Machine-learning estimates, not calculations

compound; symmetry; system; theory; result
θ-Al2O3; -; aluminum-site tantalum complexed with the sodium interstitial; surrogate HSE; pairing energy ((Ta(Al)–Na(i))^{×} formed from Ta(Al)′ + Na(i)^{•}, isolated defects minus complex) 1.16 eV
zinc blende AsGa; -; gallium-site niobium complexed with gallium-site zinc; ML-HSE; pairing energy (neutral defects, isolated defects minus complex) 1.07 eV
wurtzite OZn; -; oxygen-site carbon complexed with oxygen-site sulfur; ML-HSE; pairing energy (neutral defects, isolated defects minus complex) 0.44 eV
zinc-blende SiGe; F-43m; Mg on Ge's site next to interstitial F, an ordered alloy; ML-HSE; pairing energy (neutral defects, isolated defects minus complex) 1.79 eV
c-Si; -; aluminum at a substitutional site complexed with bismuth at a substitutional site; surrogate HSE; pairing energy ((Al(Si)–Bi(Si))^{×} formed from Al(Si)′ + Bi(Si)^{•}, isolated defects minus complex) 0.67 eV
wurtzite AlN; P63mc, no. 186; chlorine interstitial complexed with the oxygen interstitial; surrogate HSE; pairing energy ((Cl(i)–O(i))^{•} formed from Cl(i)^{•} + O(i)^{×}, isolated defects minus complex) 0.93 eV
cubic diamond (C); -; germanium at a substitutional site complexed with strontium at a substitutional site; ML-estimated HSE; pairing energy (neutral defects, isolated defects minus complex) 2.11 eV
4H-CSi; P63mc, no. 186; silicon-site boron complexed with carbon-site fluorine; ML-predicted HSE; pairing energy ((B(Si)–F(C))^{×} formed from B(Si)′ + F(C)^{•}, isolated defects minus complex) 1.64 eV
BN; F-43m, no. 216; nitrogen-site iodine complexed with the lithium interstitial; ML-predicted HSE; pairing energy (neutral defects, isolated defects minus complex) 2.07 eV
wurtzite GaN; P63mc; Mn on Ga's site next to interstitial Mn; estimated HSE; pairing energy (EF = Ev + Eg/2, isolated defects minus complex) 2.15 eV
monoclinic O2Zr; P21/c, no. 14; zirconium-site phosphorus complexed with the lithium interstitial; estimated HSE; pairing energy (neutral defects, isolated defects minus complex) 2.14 eV
cubic O3Sc2; Ia-3, no. 206; scandium-site zirconium complexed with the hydrogen interstitial; surrogate HSE; pairing energy ((Zr(Sc)–H(i))′′ formed from Zr(Sc)′ + H(i)′, isolated defects minus complex) 0 eV
monoclinic Ga2O3; -; gallium-site molybdenum complexed with gallium-site molybdenum; ML-HSE; pairing energy ((Mo(Ga)–Mo(Ga))^{×} formed from Mo(Ga)^{×} + Mo(Ga)^{×}, isolated defects minus complex) 0.19 eV
rhombohedral LaAlO3; R-3c; K on Al's site next to Ni on La's site; ML-HSE; pairing energy ((K(Al)–Ni(La))^{•} formed from K(Al)^{×} + Ni(La)^{•}, isolated defects minus complex) 1.84 eV
baddeleyite-type HfO2; -; hafnium-site rhenium complexed with the hydrogen interstitial; surrogate HSE; pairing energy (EF = Ev + Eg/2, isolated defects minus complex) -0.15 eV
zinc blende InP; -; indium-site arsenic complexed with indium-site cadmium; ML-estimated HSE; pairing energy ((As(In)–Cd(In))^{•} formed from As(In)^{••} + Cd(In)′, isolated defects minus complex) 0.65 eV
diamond-cubic Ge; -; platinum at a substitutional site complexed with the fluorine interstitial; ML-predicted HSE; pairing energy ((Pt(Ge)–F(i))^{×} formed from Pt(Ge)^{•} + F(i)′, isolated defects minus complex) 0.65 eV
A-type La2O3; -; oxygen-site carbon complexed with oxygen-site nitrogen; ML-estimated HSE; pairing energy (neutral defects, isolated defects minus complex) 2.16 eV
GaInO4Zn; P2/m, no. 10; zinc-site beryllium complexed with indium-site yttrium, an ordered alloy; estimated HSE; pairing energy ((Be(Zn)–Y(In))^{•} formed from Be(Zn)^{•} + Y(In)^{×}, isolated defects minus complex) 0.13 eV
wurtzite BeO; -; beryllium-site phosphorus complexed with the oxygen vacancy; ML-estimated HSE; pairing energy ((P(Be)–V(O))^{×} formed from P(Be)^{×} + V(O)^{×}, isolated defects minus complex) 2.78 eV
cubic Y2O3; Ia-3; Ca on Y's site next to La on Y's site; ML-predicted HSE; pairing energy ((Ca(Y)–La(Y))^{×} formed from Ca(Y)^{×} + La(Y)^{×}, isolated defects minus complex) 0.19 eV
cubic CdTe; -; cadmium-site germanium complexed with the beryllium interstitial; estimated HSE; pairing energy ((Ge(Cd)–Be(i))^{••} formed from Ge(Cd)^{×} + Be(i)^{••}, isolated defects minus complex) 0.59 eV
zircon-type HfO4Si; -; silicon-site lanthanum complexed with oxygen-site nitrogen; ML-predicted HSE; pairing energy ((La(Si)–N(O))′ formed from La(Si)′ + N(O)^{×}, isolated defects minus complex) 0.33 eV
HfO4Zr; Pc, no. 7; hafnium-site beryllium complexed with oxygen-site sulfur, an ordered alloy; estimated HSE; pairing energy ((Be(Hf)–S(O))′′ formed from Be(Hf)′′ + S(O)^{×}, isolated defects minus complex) 1.36 eV